Calculated results with some random noise added

Formula	Symmetry	Case	Functional	Remark	Result
silicon	-	C-on-Si substitution in the first coordination shell of the C_Si substitutional defect	approximate HSE06	-	binding energy (positive if they attract) (between neutral defects) -1.68 eV
low quartz (SiO2)	-	vacancy on the O sublattice as a nearest neighbour of S substituting for O	approximate HSE06	S_O–v_O(+2) has rearranged away from the named sites; S_O–v_O(+2) may not be converged	complex binding energy, S_O(0) + v_O(+2) → S_O–v_O(+2) 0.66 eV
zinc-blende SiGe	-	interstitial O atom in the first coordination shell of an interstitial F atom, an ordered alloy	approximate HSE06	F_i(+1) can rearrange into a lower defect; F_i can rearrange into a lower defect	defect-pair binding energy for F_i(+1) + O_i(0) → F_i–O_i(+1) 0.95 eV
α-Al2O3	-	single Ti atom replacing Al immediately neighbouring a single C atom replacing Al	approximate HSE06	C_Al–Ti_Al(0) has rearranged away from the named sites	E_B (neutral) 1.41 eV
HfZrO4	Pc	La at a Hf site beside Al replacing a Hf atom, an ordered alloy	approximate HSE06	the host may rearrange around Al_Hf–La_Hf(+1); the host may rearrange around La_Hf(+1)	binding energy (attraction positive) for Al_Hf(0) + La_Hf(+1) → Al_Hf–La_Hf(+1) 1.27 eV
hafnon (HfSiO4)	-	Al substituting for Si immediately neighbouring one Al atom in place of a host Si atom	approximate HSE06	the host may rearrange around Al_Si–Al_Si(+2)	binding energy when E_F lies at the valence band's top 1.03 eV
HfO2	Pca21	nearest-neighbor pair of Mg in place of one Hf atom and La replacing a Hf atom	approximate HSE06	the host may rearrange around La_Hf–Mg_Hf(+2); the host may rearrange around La_Hf(+1); the host may rearrange around Mg_Hf(+1)	binding energy of the +2 complex 0.98 eV
diamond	-	carbon atom at an interstitial site beside arsenic in place of one carbon atom	approximate HSE06	-	pair binding energy for a Fermi level at mid-gap 2.92 eV
monoclinic ZrO2	-	complex of Cl at an O site and Ta substituting for Zr	approximate HSE06	-	energy lowering upon pairing, Cl_O(+1) + Ta_Zr(+1) → Cl_O–Ta_Zr(+2) -0.05 eV
2H-WSe2	P63/mmc	Mo_W-O_Se pair	approximate HSE06	-	binding energy with pair and constituents neutral 0.14 eV
rutile SnO2	-	N on O's site next to interstitial H	approximate HSE06	-	binding energy, neutral complex from neutral partners 2.38 eV
InGaZnO4	P2/m	N on O's site next to Zn on Ga's site, an ordered alloy	approximate HSE06	the host may rearrange around N_O–Zn_Ga(+4); N_O–Zn_Ga(+4) may not be converged; N_O(+4) may not be converged	binding energy for N_O(+4) + Zn_Ga(0) → N_O–Zn_Ga(+4) 1.58 eV
zincite (ZnO)	-	S-on-O substitution as a nearest neighbour of a single N atom replacing O	approximate HSE06	N_O–S_O can rearrange into a lower defect; the host may rearrange around N_O(+3)	association energy for N_O(+3) + S_O(0) → N_O–S_O(+3) 0.84 eV
wurtzite AlN	P63mc	Ge occupying one Al site adjacent to one Y atom in place of a host Al atom	approximate HSE06	the host may rearrange around Ge_Al–Y_Al(-2); some electrons of Ge_Al–Y_Al(-2) may be the host's own; a lower state of Ge_Al–Y_Al(-2) may be missing	energy released by the reaction Ge_Al(-1) + Y_Al(0) + e⁻ → Ge_Al–Y_Al(-2) 0.59 eV
sinoite (Si2N2O)	-	first-neighbour pair formed by Al at a site normally held by Si and the Al_Si substitutional defect	approximate HSE06	-	binding energy (Fermi level at the conduction band's bottom) -0.94 eV
diamond-cubic Ge	-	complex of Ga substituting for Ge and Si on the Ge site	approximate HSE06	-	equilibrium binding energy at the valence band's top 0.05 eV
zinc-blende BN	-	substitutional Mg on the B site and Be occupying one B site side by side	approximate HSE06	-	complex binding energy with E_F at the valence band's top 0.68 eV
3C-SiC	-	B on the C sublattice as a nearest neighbour of an extra H atom between lattice sites	approximate HSE06	-	reaction energy gain for B_C(0) + H_i(+1) → B_C–H_i(+1) 0.75 eV
zinc-blende ZnS	-	V_Zn vacancy beside the Zn vacancy	approximate HSE06	v_Zn–v_Zn(+1) can rearrange into a lower defect; the host may rearrange around v_Zn–v_Zn(+1); v_Zn–v_Zn can rearrange into a lower defect; the host may rearrange around v_Zn(+1)	binding energy of the complex formed via v_Zn(0) + v_Zn(+1) → v_Zn–v_Zn(+1) 1.1 eV
β-Si3N4	-	nearest-neighbor pair of P at a Si site and B on the Si site	approximate HSE06	some electrons of B_Si–P_Si(-4) may be the host's own; B_Si–P_Si(-4) may not be converged; some electrons of P_Si(-3) may be the host's own	binding energy (positive if they attract) (B_Si(-1) + P_Si(-3) → B_Si–P_Si(-4)) -1.37 eV
beta-Ga2O3	-	nearest-neighbor pair of a Ge_Ga substitution and substitutional Al on the Ga sublattice	approximate HSE06	-	binding energy for E_F pinned at mid-gap 0.18 eV
quartz-type GeO2	-	V_O vacancy beside a F atom occupying an O site	approximate HSE06	-	energy released by the reaction F_O(+1) + v_O(0) → F_O–v_O(+1) 0.17 eV
bixbyite In2O3	-	one O atom in an interstitial position and the Ti_In substitutional defect side by side	approximate HSE06	-	binding energy of the pair in charge state +1 0.72 eV
bulk 2H-MoS2	-	N on S's site next to W on Mo's site	approximate HSE06	-	binding energy (positive if they attract) (N_S(-1) + W_Mo(0) → N_S–W_Mo(-1)) -0.13 eV
litharge-type SnO	-	vacancy left by a missing O atom and Ga at a site normally held by Sn on neighbouring sites	approximate HSE06	-	binding energy of the +1 complex 0.42 eV
zinc-blende AlAs	-	Te at a site normally held by As as a nearest neighbour of O at a site normally held by As	approximate HSE06	the host may rearrange around O_As–Te_As(0)	binding energy (Fermi level at mid-gap) 0 eV
tetragonal SrTiO3	-	La_Sr-Nb_Ti pair	approximate HSE06	sensitive to the host's soft mode; the perfect host can distort, which the reference lacks	Fermi-level-dependent binding energy at the conduction band's bottom -0.12 eV
zinc-blende GaAs	-	complex of silicon on the gallium site and interstitial hydrogen	approximate HSE06	-	binding energy for all-neutral constituents 2.24 eV
rock-salt MgO	-	substitutional Ti on the Mg site paired with Ga on the Mg sublattice at nearest-neighbour distance	approximate HSE06	-	fixed-charge binding energy for Ga_Mg(+1) + Ti_Mg(+1) → Ga_Mg–Ti_Mg(+2) -0.36 eV
α-GaN	-	sulfur on the nitrogen site beside arsenic in place of one nitrogen atom	approximate HSE06	-	reaction energy gain for As_N(0) + S_N(+1) → As_N–S_N(+1) -0.11 eV
zinc-blende CdTe	F-43m	substitutional Cl on the Te site paired with P substituting for Te at nearest-neighbour distance	approximate HSE06	-	neutral complex dissociation energy 1.7 eV
cuprite Cu2O	-	V_O defect in the first coordination shell of Mg substituting for Cu	approximate HSE06	Mg_Cu–v_O(+1) has rearranged away from the named sites	complex binding energy for total charge +1 0.66 eV